Neither calculated nor measured, every value below is a machine-learned model's estimate of what the named method would find. Some random noise has been added.

ML-predicted hybrid DFT (HSE06) puts the binding energy (energy released on pairing) for neutral defects for the hafnium-oxygen pair (Hf_i–O_Ge) in zincblende Si0.5Ge0.5 (alloy in an ordered configuration) at about 2.6 eV.
With exchange and correlation described by ML-predicted hybrid DFT (HSE06), the total binding energy (energy released on assembling the neutral cluster from isolated neutral defects) for the dopant-decorated vacancy AlS3V in diamond-cubic Ge (Fd-3m) is about 6.6 eV.
The short answer is that the ML-predicted hybrid DFT (HSE06) interstitial trapping energy for nickel at an interstitial site attached to the dopant-decorated vacancy B2V in diamond cubic Si (Fd-3m) (remark: all defects neutral) is 3.03 eV.
If you need the binding energy (positive if they attract) (between neutral defects) for a N substitutional complexed with an interstitial Al atom in Ge, ML-predicted hybrid DFT (HSE06) gives about 3.31 eV.
Modelling the (Al_i + Cl_i) complex in α-Ge with ML-predicted hybrid DFT (HSE06), one finds that the binding energy (positive if they attract) (between neutral defects) is about 0.4 eV.
If ML-predicted hybrid DFT (HSE06) is used for a pair made of a nickel-for-germanium substitution and fluorine at an interstitial site (Ni_Ge–F_i) in zinc-blende SiGe (F-43m, atomically ordered alloy), the resulting E_bind (neutral pair from neutral constituents, positive if bound) is 0.58 eV.
In the case of the chlorine interstitial adjacent to the chlorine interstitial in silicon, the complex binding energy (neutral defects, positive = bound) from ML-predicted hybrid DFT (HSE06) is about 0.3 eV.
The ML-predicted hybrid DFT (HSE06) prediction for the binding energy (positive if they attract) (between neutral defects) of B(Si)-Au(i) in zinc-blende SiGe (an ordered alloy) is 0.6 eV.
For the binding energy Eb for neutral pair from neutral constituents (energy released on pairing) for the sulfur–strontium complex (S_Ge–Sr_Ge) in diamond-cubic germanium (Fd-3m), the ML-predicted hybrid DFT (HSE06) value is about 2.63 eV.
This section concerns titanium at an interstitial site bound to the Mg4V cluster in diamond cubic Si (Fd-3m), whose trapping energy (energy released when the neutral cluster binds one more neutral interstitial) in ML-predicted hybrid DFT (HSE06) is 2.27 eV.
